bismuth triiodide (P-31m) | ML-r²SCAN+rVV10 shifted to the HSE06 gap | photon energy hν at the 1 per micron onset of direct absorption 2.89 eV
RbBiSe2 (R-3m) | ML-r²SCAN shifted to the HSE06 gap+SOC | photon energy hν at the 1 per micron onset of direct absorption 1.48 eV